1. Al4 Ba3 O16 Zn2 (P2, no. 3): ML-PBEsol+U electronic permittivity 3.26